Estimates for ideal, clean interfaces

According to ML-r²SCAN+rVV10, Fd-3m YNi2(110) on Cmcm FeAl6(100) has a work of separation of 3.8 J/m².